ML-r2SCAN + SOC predicts that TlAgBrF (P-1) has a spin-splitting coefficient αCB of 0.0000 eV Å.
ML-r2SCAN + SOC gives C6H4B2O4 (No. 61) a spin-splitting coefficient αCB of 0.0000 eV Å.
ML-r2SCAN + SOC gives KMgRhF6 (No. 74) a spin-splitting coefficient αCB of 0.0000 eV Å.
ML-r2SCAN + SOC predicts that BaSr2ZnS4 (Cmcm) has a spin-splitting coefficient αCB of 0.0000 eV Å.
ML-r2SCAN + SOC predicts that Li3LaGa6MoO14 (No. 16) has a spin-splitting coefficient αCB of 0.0815 eV Å.
ML-r2SCAN + SOC gives FrZnRhF6 (Imma) a spin-splitting coefficient αCB of 0.0000 eV Å.
ML-r2SCAN + SOC gives Pa2RuO6 (No. 2) a spin-splitting coefficient αCB of 0.0000 eV Å.
ML-r2SCAN + SOC gives Al2SnGeTe3 (Cm) a spin-splitting coefficient αCB of 0.4501 eV Å.